Properties predicted by machine learning for materials that may not exist

At the ML-hybrid DFT (HSE06) level, Cr7 N16 Pt1 (Amm2) shows a predicted energy band gap of 0.00 eV.
At the ML-HSE06 with spin-orbit coupling level, Ag1 Ga1 Mg1 Te3 (Cm) shows a predicted energy band gap of 0.94 eV.
According to ML-DD-r²SCANH with spin-orbit coupling, PrN2 (R-3m) (remark: 4f levels left out) has a predicted energy band gap of 0.81 eV.
According to ML-hybrid DFT (HSE06), Al2 Cu4 Ge3 Mg5 P16 (C2/c) has a predicted energy band gap of 1.51 eV.